A fitted model's guesses for known or invented materials.

crystal; symmetry; case; functional; remark; result
Fe7(HPS4)4(PS4)2; P-1; -; ML-r²SCAN+U; -; Curie–Weiss temperature -245 K
rhombohedral Dy5BiSb4; R-3m; -; ML-r²SCAN+rVV10; -; mean imaginary dielectric constant ε₂ due to interband transitions at wavelengths of 800 to 2500 nm 9
monoclinic CuZnV4O12; C2; -; ML-r²SCAN+U; -; Curie–Weiss temperature 1 K
glassy Si/La-doped GeO2 (19 cation % Si and 3 cation % La); -; -; ML-r²SCAN with HSE06's shift; "a learned potential made the glass; this method failed a lab check"; RI at 633 nm 1.62
monoclinic BaAuScSe3; P2_1/m; -; ML-r²SCAN + spin-orbit coupling; -; energy separation of the spin-split conduction bands 0 meV
Hg2OF2; P42/nmc; -; ML-r²SCAN + spin-orbit coupling; -; r2SCAN band gap with spin-orbit coupling 0.5 eV
rhombohedral AgHg2AlS4; R-3m; -; ML-r2SCAN; -; F_vib(298 K) -35 meV/atom
monoclinic MnSn2Br6; C2/m; -; ML-r²SCAN+U+rVV10 shifted to the HSE06 gap; -; predicted offset of the absorption onset above the band gap 0.30 eV
monoclinic Mn3OI5; Cm; -; ML-r²SCAN+U; -; electron effective mass for density of states calculations 5 m0
cubic La12Ni6Ir; Im-3; -; ML-r2SCAN; -; CIELAB lightness 80
tetragonal Cu2GaO4; I4_1/a; -; ML-r²SCAN+U; -; hole effective mass along the c axis 6 m0
orthorhombic AgYGeS4; Imma; -; ML-r2SCAN; -; IIR of the strongest band 660 km/mol
Cu9V4O18Cl2; P-1; -; ML-r2SCAN; -; electron effective mass for density of states calculations 7 m0
monoclinic Y4N2O3; C2/m; absolute temperature 300 K; ML-r2SCAN; -; frequency ω at which the normalized cumulative κL reaches 50% 73 cm^-1
trigonal BaSrAg2In2; P-3m1; -; ML-r2SCAN; -; Re(ε) at 633 nm -9
P4/nmm PbBrF(001) on Fm-3m CrN(100); -; -; ML-r²SCAN+rVV10; -; interface dipole 0.2 eV
rhombohedral HfCuSb8Te14Au4; R-3m; -; ML-r2SCAN; -; E 55 GPa
La6SiP2Se3; Cccm; -; ML-r²SCAN+rVV10; -; wavelength of the dip in reflectivity 624 nm
Rb2LiPO4; Cmc21; -; ML-r2SCAN; -; sum of IR intensities 3548 km/mol
monoclinic MgHfIn2O6; C2/c; absolute temperature 300 K; ML-r²SCAN+U; -; Γ_4ph as a percentage of Γ_total for heat-carrying phonons 6
rhombohedral AgCr(FH3)6(ClO4)2Cl2; R-3; -; ML-r²SCAN+U+rVV10; -; predicted slope of Eg versus the natural logarithm of volume -0.2 eV
tetragonal PtMnHg5; P4/mmm; -; ML-r2SCAN; -; worst-axis ρ0λ 19 ×10⁻¹⁶ Ω m²
tetragonal La3V2N6; I4/mmm; (103) face; ML-r2SCAN; -; scalar surface stress ½ Tr f (positive if tensile) 1.2 N/m
Cd(SeSi4)F; P-1; -; ML-r²SCAN+U; -; F_vib(200 K) 28 meV/atom